Q: What does ML-r2SCAN give for BCo₆HoIn₆Ta₃ (No. 191)?
A: The CIE 1976 lightness is 77.5.

Q: What does ML-r2SCAN give for Sr7Mg20ScN12 (P21)?
A: The rms Fermi velocity ⟨v_F²⟩^(1/2) is 4.15 ×10⁵ m/s.